Estimates for ideal, clean interfaces

ML-estimated r²SCAN+rVV10 predicts that the body-centered tetragonal In (110)/orthorhombic Ag3PSe4 (010) interface (remark: this method failed a lab check: work of separation) has a work of separation (WoS) of 0.6 J m-2. ML-estimated r²SCAN+rVV10 predicts that the cubic HfC (100)/chalcopyrite AgAlTe2 (101) interface (remark: this method failed a lab check: work of separation) has a work of separation (WoS) of 1 J m-2. ML-estimated r²SCAN+rVV10 gives the wurtz-stannite AgCd2GaS4 (100)/SiC (100) (F-43m) interface a work of separation (WoS) of 2.5 J m-2. ML-estimated r²SCAN+rVV10 predicts that the hexagonal WC (11-20)/cubic LaSn3 (100) interface has a work of separation (WoS) of 3 J m-2. ML-estimated r²SCAN+rVV10 predicts that Sc (0001) on YB6 (111) (remark: this method has passed no lab check, and failed one on pairs that react) has an interfacial cleavage energy of 3.1 J m-2. ML-estimated r²SCAN+rVV10 predicts that P-6m2 TaN(10-10) on Pnnm CaBr2(010) (remark: this method failed a lab check: work of separation) has a work of separation (WoS) of 0.2 J m-2. ML-estimated r²SCAN+rVV10 gives the hexagonal CuS (0001)/tetragonal GeO2 (110) interface (remark: this method failed a lab check: work of separation) a work of separation (WoS) of 0.8 J m-2. ML-estimated r²SCAN+rVV10 predicts that K(110) on Ta-ended TaN(0001) (ε-TaN structure) (remark: this method has passed no lab check, and failed one on pairs that react) has an interfacial cleavage energy of 1.7 J m-2.